Surrogate-model predictions for possibly hypothetical materials (not first-principles results)

Task: estimate the ML-r2SCAN result for CuGaVO5 (copper gallium vanadium oxide) [Pnma, No. 62].
Answer: static dielectric constant ε0 10.8